A fitted model's guesses for materials that may not exist (not simulated directly):

Calculations on monoclinic TlGaO2 (space group C2/c) with ML-DD-r²SCANH with spin-orbit coupling yield an Eg^dir − Eg (DD-r2SCANH) of 0.229 eV.
Calculations on LiSr2US5 (space group Cmc21) with ML-DD-r²SCANH with spin-orbit coupling yield an Eg^dir − Eg (DD-r2SCANH) of 0.056 eV.
Calculations on orthorhombic LiAlMgWN4 (space group Pna21) with ML-DD-r²SCANH with spin-orbit coupling yield an Eg^dir − Eg (DD-r2SCANH) of 0.222 eV.
Calculations on MgPbV2O7 (space group Cc) with ML-DD-r²SCANH with spin-orbit coupling yield an Eg^dir − Eg (DD-r2SCANH) of 0.071 eV.
With ML-DD-r²SCANH with spin-orbit coupling, we obtain for ScBe2Cu4Ge2S10 (space group P-4) an Eg^dir − Eg (DD-r2SCANH) of 0.037 eV.
Calculations on MgSe (space group P63/mmc) with ML-DD-r²SCANH with spin-orbit coupling yield an Eg^dir − Eg (DD-r2SCANH) of 0.475 eV.
With ML-DD-r²SCANH with spin-orbit coupling, we obtain for monoclinic LiMgInSe3 (space group P21/c) an Eg^dir − Eg (DD-r2SCANH) of 0.001 eV.
Calculations on tetragonal InGe2Br5 (space group I4/mcm) with ML-DD-r²SCANH with spin-orbit coupling yield an Eg^dir − Eg (DD-r2SCANH) of 0.075 eV.
Calculations on monoclinic LiYZnWN4 (space group P21/c) with ML-DD-r²SCANH with spin-orbit coupling yield an Eg^dir − Eg (DD-r2SCANH) of 0.185 eV.
With ML-DD-r²SCANH with spin-orbit coupling, we obtain for orthorhombic AgAl3Sb2Te2 (space group Fmm2) an Eg^dir − Eg (DD-r2SCANH) of 0.008 eV.
Calculations on HfBi2Pb2I2O7 (space group I4/mmm) with ML-DD-r²SCANH with spin-orbit coupling yield an Eg^dir − Eg (DD-r2SCANH) of 0.227 eV.
With ML-DD-r²SCANH with spin-orbit coupling, we obtain for InSc3Ti5O16 (space group C2/m) an Eg^dir − Eg (DD-r2SCANH) of 0.066 eV.
With ML-DD-r²SCANH with spin-orbit coupling, we obtain for trigonal RaCa(CO3)2 (space group P321) an Eg^dir − Eg (DD-r2SCANH) of 0.007 eV.
With ML-DD-r²SCANH with spin-orbit coupling, we obtain for ZnSb2O4 (space group P42/mbc) an Eg^dir − Eg (DD-r2SCANH) of 0.030 eV.
Calculations on tetragonal LiCoSe2 (space group I-42d) with ML-DD-r²SCANH with spin-orbit coupling yield an Eg^dir − Eg (DD-r2SCANH) of 0.201 eV.
With ML-DD-r²SCANH with spin-orbit coupling, we obtain for tetragonal Zn4PS2Cl (space group I-42m) an Eg^dir − Eg (DD-r2SCANH) of 0.002 eV.
Calculations on tetragonal Hg9Zn11Te16S4 (space group I-4) with ML-DD-r²SCANH with spin-orbit coupling yield an Eg^dir − Eg (DD-r2SCANH) of 0.000 eV.
Calculations on monoclinic AgAlSeTe (space group Cc) with ML-DD-r²SCANH with spin-orbit coupling yield an Eg^dir − Eg (DD-r2SCANH) of 0.000 eV.
With ML-DD-r²SCANH with spin-orbit coupling, we obtain for orthorhombic Ra2HfO4 (space group Pbam) an Eg^dir − Eg (DD-r2SCANH) of 0.051 eV.
With ML-DD-r²SCANH with spin-orbit coupling, we obtain for orthorhombic SbOCl2 (space group Fddd) an Eg^dir − Eg (DD-r2SCANH) of 0.157 eV.
With ML-DD-r²SCANH with spin-orbit coupling, we obtain for Li7VO6 (space group R3) an Eg^dir − Eg (DD-r2SCANH) of 0.120 eV.
Calculations on monoclinic In4SnSe7 (space group Pc) with ML-DD-r²SCANH with spin-orbit coupling yield an Eg^dir − Eg (DD-r2SCANH) of 0.029 eV.
With ML-DD-r²SCANH with spin-orbit coupling, we obtain for Ba4Al2Te2S5 (space group P4/mbm) an Eg^dir − Eg (DD-r2SCANH) of 0.026 eV.
With ML-DD-r²SCANH with spin-orbit coupling, we obtain for Y2ScAl3N6 (space group Pna21) an Eg^dir − Eg (DD-r2SCANH) of 0.042 eV.